Estimates, from a fitted model

For each compound: ML-estimated band gap [eV]; ML-estimated thermal expansion coefficient [10⁻⁶/K]; ML-estimated formation enthalpy [eV/atom]
Na2Ni3Mo2O8 = 1.3, 11.7, -1.8
Cr2SI2O11 = 2.7, 14.5, -1.3
GaSi0.92Ge0.08NaSe4 = 2.9, 15.5, -0.8
Se2BrCl0.01I0.99O2 = 2.1, 30.5, -0.43
Pb0.76Sn0.24Se (Fm-3m) = 0.05, 20.1, -0.48
Eu2SnO4 = 2.0, 10.0, -2.8
Ca1.92Yb0.08Pb = 0.40, 19.7, -0.66
Na2AlInSe4 (I-4) = 2.8, 16.5, -1.1
La8O15Sb2 = 3.6, 11.5, -3.3
Er0.02Sm0.98FeO3 = 2.1, 9.6, -2.8
Eu3ScTe5 = 1.0, 14.6, -1.7
Na2Zn2.99Ca0.01GeAs4 = 1.0, 20.6, -0.37
Ta6Zn3In4O24 = 4.2, 6.7, -2.6
SnP2H16C6I2 = 3.0, 27.7, -0.11
AlCrO4 = 1.8, 8.9, -2.4
Cd0.99V0.01Se = 1.8, 3.7, -0.72
Sr1.9Ca0.1ZnO2Cl2 = 3.7, 17.9, -2.7
Sr2B6O11 = 7.0, 13.7, -2.9
MnP2 = 0.38, 9.2, -0.46
Br6Eu0.06Ba3.94Te = 4.0, 26.6, -2.5
I2O7 = 3.1, 28.8, -0.14
BaLi2Si2O6 = 7.1, 13.4, -3.1
Fe0.1Al0.9Br3 = 3.4, 26.4, -1.3
CaZn1.99Al0.01Sb2 = 0.28, 15.6, -0.53
ZrZnSe3 = 1.3, 11.7, -1.2
Cd4Ge0.94Si0.06S6Co0.005 = 2.5, 8.0, -0.69
IrAlB14 = 2.0, 6.9, -0.13
GdCd3As3 (P6_3/mmc) = 0.48, 11.5, -0.57
La4ZnAs4O13 = 3.6, 13.2, -2.6
Sr2SmTaO6 = 4.4, 8.1, -3.4
Ca8Fe10B12O41 = 2.4, 8.4, -2.6
Sr3Pb0.99Sn0.01In = 0.33, 18.9, -0.57